{"formula": "amorphous Mg68Se32 oxide", "xc": "ML-hybrid DFT (HSE06)", "remark": "a learned potential made the glass", "estimated gap with tail states [eV]": 4.57}
{"formula": "amorphous Si44S36La20 oxide", "xc": "ML-hybrid DFT (HSE06)", "remark": "a learned potential made the glass", "estimated gap with tail states [eV]": 5.79}
{"formula": "non-crystalline lanthanum-arsenic-antimony-selenium (6 at.% La, 7 at.% As, 27 at.% Sb and 60 at.% Se)", "xc": "ML-hybrid DFT (HSE06)", "remark": "a learned potential made the glass", "estimated Eg (without band tails) [eV]": 1.93}
{"formula": "non-crystalline Si25.6Mg9.4Sc4.3O47.9N12.7", "xc": "ML-hybrid DFT (HSE06)", "remark": "a learned potential made the glass", "estimated gap with tail states [eV]": 4.51}